Predictions of a model fitted to DFT.

Calculations on O11 S1 Si1 Ta2 Ti1 (space group C2/c, No. 15) with ML-r2SCAN+rVV10 yield a formation energy from the elements of -2.73 eV/atom.
Calculations on the lanthanum aluminum bismuth oxide La₃Al₄Bi₃O₁₅ (space group P1̄, No. 2) with ML-DFT (r2SCAN) yield a mean linear CTE at 300 K of 7.1 ppm/K.
With ML-hybrid DFT (HSE06), we obtain for Sr2PuAsO6 (space group Fm-3m) a predicted electronic band gap of 2.58 eV.
Calculations on Cr2 O11 Sb2 (space group P6₃/mmc, No. 194) with ML-hybrid DFT (HSE06) yield a predicted electronic band gap of 3.14 eV.